Estimated by a model fitted to DFT

* orthorhombic Si2N2O, interstitial B atom carrying total charge +1: ML-predicted r2SCAN migration barrier 1.52 eV
* 4H-SiC, Ta_C bound to a nearest-neighbour C vacancy [+1]: estimated r2SCAN long-range migration barrier 5.59 eV
* CdTe, interstitially diffusing N in charge state 0, zinc-blende: ML-estimated r2SCAN migration barrier 0.84 eV
* polar orthorhombic HfO2 (Pca21), first-neighbour pair formed by an extra F atom between lattice sites and Mg on the Hf sublattice: surrogate HSE06 binding energy evaluated at mid-gap 0.05 eV
* w-AlN, interstitial Li next to interstitial O: estimated HSE06 binding energy of the pair in charge state -1 1.7 eV
* rutile SnO2, C on the O site paired with a Sr_Sn substitution: estimated HSE06 (remark: shallow levels aren't counted) transition level above valence band (+2/0) 2.42 eV
* α-quartz SiO2 (P3221), Ga on the O site paired with Mg replacing a Si atom: ML-estimated HSE06 energy gain upon Ga_O(+3) + Mg_Si(0) → Ga_O–Mg_Si(+3) 7.49 eV
* diamond cubic Si (Fd-3m), complex of a Br atom occupying a Si site and a Cu atom at an interstitial site: ML-HSE06 (remark: shallow levels aren't counted) transition level above valence band (+1/0) 0.69 eV